Estimates for ideal, clean interfaces

| Compound | Theory | Remark | Interfacial work of separation [J/m²] |
|---|---|---|---|
| hexagonal Ru(10-10) on top of trigonal Ac<sub>2</sub>O<sub>3</sub>(0001) | ML-estimated r2SCAN+rVV10 | this method failed a lab check: work of separation | 1.98 |
| tetragonal Zr<sub>2</sub>Si(101) on top of hexagonal Mg(10-10) | ML-estimated r2SCAN+rVV10 | - | 1.95 |